These calculated values have been blurred a little, so none is exact

1. rutile SnO2, indium atom occupying a tin site next to zinc in place of one tin atom: approximate HSE06 binding energy of the complex formed via In_Sn(-1) + Zn_Sn(-1) → In_Sn–Zn_Sn(-2) -0.17 eV
2. monoclinic HfO2 (P21/c), V_Hf-Li_i complex: approximate HSE06 (remark: the host may rearrange around v_Hf(-2)) energy released by the reaction v_Hf(-2) + Li_i(+1) → v_Hf–Li_i(-1) 3.62 eV
3. zinc-blende GaSb (F-43m), Be on Ga's site next to Zn on Ga's site: approximate HSE06 association energy for Be_Ga(-1) + Zn_Ga(-1) → Be_Ga–Zn_Ga(-2) -0.27 eV
4. diamond, 1NN complex of P occupying one C site with substitutional As on the C site: approximate HSE06 (remark: As_C–P_C(-1) has rearranged away from the named sites; the host may rearrange around As_C–P_C(-1)) binding energy (positive if they attract) (As_C(0) + P_C(0) + e⁻ → As_C–P_C(-1)) 3.04 eV
5. HfZrO4 (Pc), Si_Hf substitutional defect immediately neighbouring one Ta atom in place of a host Hf atom, an ordered alloy: approximate HSE06 binding energy for all-neutral constituents -0.1 eV
6. Ge-I, nearest-neighbour pair of a single S atom replacing Ge and N occupying one Ge site: approximate HSE06 binding energy (positive if they attract) (Fermi level at the valence band's top) 1.63 eV
7. m-ZrO2, Ti substituting for Zr adjacent to one F atom in place of a host O atom: approximate HSE06 equilibrium binding energy at mid-gap -0.12 eV
8. zinc-blende GaAs (F-43m), selenium on the arsenic site paired with a hydrogen atom at an interstitial site: approximate HSE06 stabilization energy of the pair in Se_As(+1) + H_i(-1) → Se_As–H_i(0) 0.79 eV
9. wurtzite ZnO (P63mc), complex of N replacing an O atom and a vacancy on the O site: approximate HSE06 complex binding energy for total charge -1 -0.18 eV
10. α-quartz SiO2, nearest-neighbor pair of Ga in place of one Si atom and B at a Si site: approximate HSE06 binding energy evaluated at the conduction band's bottom -0.39 eV
11. silicon, N on Si's site next to Pt on Si's site: approximate HSE06 binding energy (positive if they attract) (Fermi level at the valence band's top) 1.12 eV
12. HfSiO4 (I41/amd), B_Si-V_O complex: approximate HSE06 energy lowering upon pairing, B_Si(-1) + v_O(+1) → B_Si–v_O(0) 1.26 eV
13. 2H-WSe2, N on Se's site next to Ta on W's site: approximate HSE06 fixed-charge binding energy (q = -2) -0.55 eV
14. zinc-blende BAs, first-neighbour pair formed by an extra H atom between lattice sites and the B monovacancy: approximate HSE06 binding energy with pair and constituents neutral 2.06 eV
15. β-Ga2O3 (C2/m), substitutional Li on the Ga site paired with an empty O lattice site at nearest-neighbour distance: approximate HSE06 pair binding energy at total charge +2 0.98 eV
16. quartz-type GeO2, Hf at a site normally held by Ge in the first coordination shell of one Y atom in place of a host Ge atom: approximate HSE06 (remark: Hf_Ge–Y_Ge(-1) is lower with its parts further apart; Y_Ge can rearrange into a lower defect) fixed-charge binding energy for Hf_Ge(0) + Y_Ge(-1) → Hf_Ge–Y_Ge(-1) -0.41 eV
17. zinc-blende ZnTe, vacancy left by a missing Zn atom as a nearest neighbour of a single N atom replacing Te: approximate HSE06 (remark: N_Te–v_Zn(+2) can rearrange into a lower defect; the host may rearrange around N_Te–v_Zn(+2); N_Te–v_Zn can rearrange into a lower defect) complex binding energy for total charge +2 0.59 eV
18. α-Al2O3, Cl_O-Hf_Al pair: approximate HSE06 reaction energy gain for Cl_O(+1) + Hf_Al(0) → Cl_O–Hf_Al(+1) 0.38 eV
19. zinc-blende ZnS (F-43m), nearest-neighbor pair of Cl substituting for S and Cl replacing a S atom: approximate HSE06 (remark: the host may rearrange around Cl_S–Cl_S(0)) binding energy for Cl_S(+1) + Cl_S(+1) + 2 e⁻ → Cl_S–Cl_S(0) 1.09 eV
20. BN (F-43m), H_i-H_i complex: approximate HSE06 complex binding energy with E_F at the conduction band's bottom -0.04 eV
21. sphalerite-type CdTe, In on Cd's site next to interstitial H: approximate HSE06 binding energy, neutral complex from neutral partners 0.93 eV
22. bulk 2H-MoS2, one Se atom in place of a host S atom as a nearest neighbour of Re substituting for Mo: approximate HSE06 (remark: the donor level of Re_Mo is probably too deep) fixed-charge binding energy for Re_Mo(0) + Se_S(0) → Re_Mo–Se_S(0) -0.2 eV
23. rhombohedral LaAlO3, nearest-neighbour pair of substitutional Ca on the La site and the La vacancy: approximate HSE06 (remark: Ca_La–v_La(-4) may not be converged) binding energy when E_F lies at the conduction band's bottom -0.25 eV
24. bixbyite Sc2O3, Al on Sc's site next to a vacancy of O: approximate HSE06 binding energy at E_F = mid-gap 0.52 eV